However they are worded, all statements below give machine-learned estimates of the named method's results, not calculations or measurements. Some random noise has been added.

In the case of the Br-on-N substitution immediately neighbouring interstitial Al in cubic BN (remark: all defects neutral), the defect-defect binding energy from ML-HSE06 is -0.2 eV.
ML-HSE06 puts the binding energy (cost of moving the two defects far apart, all species neutral) for Ag substituting for Ge adjacent to the Re_Si substitutional defect in SiGe, ordered as zinc blende (the real alloy is random) at 1.12 eV.
Question: For an overlayer of Ga(010) on Sr-ended cubic perovskite-type SrVO3(001) with S at a dose of 8.2e14 cm^-2 at the buried interface (remark: this method has passed no lab check, and failed one on pairs that react), what is the relaxed separation work in ML-r2SCAN+rVV10? Answer: 0.9 J/m2.
For the segregation energy per atom (most stable interface position minus a position inside the semiconductor) for the As_Si substitutional defect sitting between the BaGe (relaxed from COD 2311050) film and the Si(001) surface (remark: an idealized interface), the ML-r2SCAN value is -1.59 eV.
